# Learned estimates of DFT results for materials that may not exist (not first-principles results)

ML-r²SCAN predicts that a (111)-oriented surface of Ag-Cd-Zn compound Ag$_{4}$Cd$_{2}$Zn$_{3}$ (space group Amm2, no. 38) has an E$_{surf}$ of 0.85 J m-2.
ML-r²SCAN gives the (21-31) surface of Ti6In6OsPd (space group R-3) an E$_{surf}$ of 1.33 J m-2.